# A fitted model's guesses for known or invented materials

SiGe (001) with a TaS2 overlayer; ML-r2SCAN with HSE06 band edges (remark: this method failed a lab check); Schottky barrier Φn 0.50 eV
Si (111) with a CrSi overlayer; ML-r2SCAN with HSE06 band edges (remark: this method failed a lab check); Schottky barrier Φn 0.49 eV
Ge (110) with a TiRe overlayer; ML-r2SCAN with HSE06 band edges (remark: this method failed a lab check); Schottky barrier Φn 0.49 eV
3C-SiC (001) with a ZrRu2 overlayer; ML-r2SCAN with HSE06 band edges (remark: this method failed a lab check); Schottky barrier Φn 0.51 eV
Ge (110) with a PdTe2 overlayer; ML-r2SCAN with HSE06 band edges (remark: this method failed a lab check); Schottky barrier Φn 0.57 eV
ZnTe (110) with a TiRu overlayer; ML-r2SCAN with HSE06 band edges (remark: this method failed a lab check); Schottky barrier Φn 0.93 eV
BP (001) with a ScRh overlayer; ML-r2SCAN with HSE06 band edges (remark: this method failed a lab check); Schottky barrier Φn 0.87 eV
Si (110) with an Y2C overlayer, with segregated In; ML-r2SCAN with HSE06 band edges (remark: this method failed a lab check); Schottky barrier Φn 0.42 eV
Ca5Ag3 on 4H-SiC(000-1); ML-r2SCAN with HSE06 band edges (remark: this method failed a lab check); Schottky barrier Φn 2.40 eV
PtTe2 on Ga2AsSb(001); ML-r2SCAN with HSE06 band edges (remark: this method failed a lab check); Schottky barrier Φn 0.32 eV
β-Ga2O3 (010) with an AuZn overlayer; ML-r2SCAN with HSE06 band edges (remark: this method failed a lab check); Schottky barrier Φn 0.82 eV
LaPd3 on InGaAs2(001); ML-r2SCAN with HSE06 band edges (remark: this method failed a lab check); Schottky barrier Φn -0.20 eV
HfN on 4H-SiC(000-1); ML-r2SCAN with HSE06 band edges (remark: this method failed a lab check); Schottky barrier Φn 0.98 eV
ZnO (000-1) with a Ru2Si overlayer; ML-r2SCAN with HSE06 band edges (remark: this method failed a lab check); Schottky barrier Φn -0.12 eV
TaRh3 on AlSb(110); ML-r2SCAN with HSE06 band edges (remark: this method failed a lab check); Schottky barrier Φn 1.02 eV
ZnO (0001) with an Ag3Sn overlayer; ML-r2SCAN with HSE06 band edges (remark: this method failed a lab check); Schottky barrier Φn -0.22 eV
LaTe on 4H-SiC(0001); ML-r2SCAN with HSE06 band edges (remark: this method failed a lab check); Schottky barrier Φn 0.88 eV
diamond (110) with a Lu overlayer; ML-r2SCAN with HSE06 band edges (remark: this method failed a lab check); Schottky barrier Φn 4.31 eV
GaN (0001) with a VIr overlayer; ML-r2SCAN with HSE06 band edges (remark: this method failed a lab check); Schottky barrier Φn 1.20 eV
N-terminated diamond (001) with a NiGe overlayer; ML-r2SCAN with HSE06 band edges (remark: this method failed a lab check); Schottky barrier Φn 3.18 eV
ZnTe (001) with a Hf5Si3 overlayer; ML-r2SCAN with HSE06 band edges (remark: this method failed a lab check); Schottky barrier Φn 1.24 eV
Ge (111) with an Y5Si3 overlayer; ML-r2SCAN with HSE06 band edges (remark: this method failed a lab check); Schottky barrier Φn 0.39 eV
CdS (10-10) with a TiNi overlayer; ML-r2SCAN with HSE06 band edges (remark: this method failed a lab check); Schottky barrier Φn 0.07 eV
Si (001) with a Zr2Ag overlayer, with segregated Zr; ML-r2SCAN with HSE06 band edges (remark: this method failed a lab check); Schottky barrier Φn 0.24 eV